Machine-learning estimates, not calculations

orthorhombic hafnia [No. 29], manganese interstitial adjacent to the oxygen self-interstitial (Mn_i–O_i)
functional: ML-predicted HSE06 hybrid DFT
remark: shallow levels aren't counted
(+/0) CTL above the VBM: 2.66 eV